Learned estimates of DFT results (not calculations):

When amorphous Si0.47Zr0.39Sr0.14Ox is calculated with ML-r²SCAN+rVV10 (remark: a learned potential made the glass), the formation energy per atom (E_form) is -3.3 eV per atom.